K2Te3O7 (P-1), (1-11) slab | ML-r2SCAN meta-GGA | ionization potential (IP) 5.60 eV
Sn2Ge3Bi4Sb6Te5 (R-3m) | ML-GGA-PBEsol | shear modulus 28.8 GPa
BaCaSi2Tc2O10 (P-1) | ML-r2SCAN meta-GGA | orientation-averaged linear expansion coefficient α(300 K) 5.9 ppm/°C
FeCuGe (P4/nmm), (102) surface | ML-r2SCAN meta-GGA | E_vac − E_F 4.58 eV
Mn2HfTe6 (C2/m) | ML-r²SCAN+rVV10 | shear modulus 13.9 GPa
ordered MgTe0.5S0.5 (R-3m), (0001) slab, from the bulk band edges | ML-r2SCAN meta-GGA | ionization potential (IP) 5.45 eV
Na2RbK6P3 (Pmmn), (011) slab | ML-r2SCAN meta-GGA | ionization potential (IP) 1.87 eV
BaNa3SbP10 (P-1), (-111) slab, from the bulk band edges | ML-HSE06 hybrid DFT | ionization potential (IP) 4.66 eV
Ti3Zn9Cu49Pd (Fm-3m) | ML-r2SCAN meta-GGA | shear modulus 51 GPa
Hg0.5625Cd0.4375S0.375Te0.625/In0.3125Al0.6875As0.1875Sb0.8125 interface on a (001) GaSb substrate | ML-HSE06 + SOC (remark: this method failed a lab check) | electron barrier from Hg0.5625Cd0.4375S0.375Te0.625 into In0.3125Al0.6875As0.1875Sb0.8125 1.26 eV
In5SiSb3Te (C2221), (061) surface | ML-r²SCAN+rVV10 | surface formation energy 0.58 J/m2
LaPt2/AlGaN2(0001) interface | ML-r²SCAN with HSE06 band edges (remark: this method failed a lab check) | n-type Schottky barrier 1.55 eV